Estimates, from a fitted model

Columns: ML-estimated Debye temperature θ_D [kelvins]; ML-estimated volume per atom [Å³]; ML-estimated thermal conductivity [W/(m K)]
LuMnSi2: 407 15.9 6.3
KGd$_{4}$Li$_{2}$N$_{5}$O$_{15}$: 323 12.9 1.50
Fe$_{2}$Ga$_{2}$Sr: 280 19.4 8.5
Bi$_{2}$AlRh: 168 23 13.8
Cs$_{3}$LiOs$_{2}$O$_{9}$: 186 18.6 1.14
Co$_{3}$Au$_{2}$: 274 13.6 41.0
Mn$_{2.1285}$Li$_{0.0215}$Ir$_{5}$B$_{2}$ (P4/mbm, tetragonal): 296 12.3 11.5
Gd$_{2}$CoNiO$_{6}$: 420 11.0 4.09